ML estimates for real and hypothetical materials:

1. amorphous Zn22As5Ge56S17: ML-r²SCAN (remark: a learned potential made the glass) static dielectric constant 20.0
2. BiGeTe3 in R-3, antimony replacing tellurium (Sb(Te)): ML-r2SCAN+rVV10 with HSE06 band edges (remark: further charges may be stable) transition level above valence band (0/-1) 0.00 eV
3. SnSe2(0001) covered by LiZn(100): ML-r2SCAN+rVV10 (remark: this method failed a lab check) work of separation 1.82 J/m²
4. Zn3BeSe4 in P-43m, Li on Zn's site: an ML model of the study of a defect (r2SCAN, against HSE06's band edges) (remark: further charges may be stable) defect's formation energy in mid-gap, under the growth that favours it -0.27 eV
5. Rb8Na3Li21O32 in C2: ML-r²SCAN shear modulus 25.1 GPa
6. amorphous silicon lanthanum aluminum oxide (La/(Si+La+Al) = 0.22, Al/(Si+La+Al) = 0.17): ML-r2SCAN+rVV10 (remark: a learned potential made the glass) density 3.43 g/cm³
7. MgFeHfO4 in P4122: ML-r2SCAN+U shear modulus 57 GPa
8. ThCr2Si2-type GdIr2Si2: ML-r²SCAN plasma frequency 4.02 eV
9. Pd2Te2Se in P21/m: ML-r2SCAN+rVV10 shear modulus 18.2 GPa
10. Lu6Al2N in P2/m: ML-r²SCAN shear modulus 48.7 GPa
11. In3YN4 in Cm, magnesium replacing yttrium (Mg(Y)): ML-r2SCAN with HSE06 band edges (remark: further charges may be stable) transition level above valence band (0/-1) 0.29 eV
12. (20-1) Gd3Y13O23 surface in P1: ML-r²SCAN surface energy 1.04 J/m2
13. In0.375Al0.625As–In0.3125Al0.6875As0.5625Sb0.4375 heterointerface, (001) orientation, at the in-plane lattice constant of InAs0.5625P0.4375: ML-HSE06 + spin-orbit coupling (remark: this method failed a lab check) hole barrier from the first layer into the second -0.27 eV
14. a-Si-Ge-Ga (28 at.% Ge and 18 at.% Ga, balance Si): ML-r²SCAN (remark: a learned potential made the glass) static dielectric constant 17.3
15. InAs–In0.0625Al0.3125Ga0.625As heterointerface, (110) orientation, at the in-plane lattice constant of InAs: ML-HSE06 + spin-orbit coupling (remark: this method failed a lab check) hole barrier from the first layer into the second -0.12 eV
16. Al3O3(PO4) in P31m: ML-r2SCAN, quasi-harmonic to first order mean linear thermal expansion at 300 K by r2SCAN 2.8 10⁻⁶/K
17. SrSb2O6(10-12) deposited on Si(110): ML-r2SCAN+rVV10 with HSE06 band edges valence offset (film less substrate) -3.96 eV
18. (010) Ba2BiAlSe5 surface in Pnma, from the bulk band edges: ML-r2SCAN+rVV10 ionization energy 4.23 eV
19. Al4Zn2CoAu2 in I4/mmm: ML-r²SCAN bulk modulus 120 GPa
20. PbSn0.5Ti0.5O3–NaSbO3 heterointerface, (001) orientation, at the in-plane lattice constant of LaScO3: an ML model of a dielectric-dependent hybrid + spin-orbit coupling (remark: this method failed a lab check) electron barrier from the first layer into the second -1.75 eV
21. DyCrB4 in R-3: ML-r²SCAN plasma frequency 0.87 eV
22. Hf2VTe4 in P-3m1, (01-11) surface: ML-RPBE adsorption energy of H by RPBE 0.03 eV
23. Ba0.5Ca0.5Zr0.25Sn0.75O3/AgTaO3 on PbZr0.5Ti0.5O3(001): an ML model of a dielectric-dependent hybrid + spin-orbit coupling (remark: this method failed a lab check) electron barrier from the first layer into the second -0.83 eV
24. HfGe in Pnma, interstitial germanium diffusion, path: the easiest: ML-r2SCAN on a learned potential's paths migration barrier 0.50 eV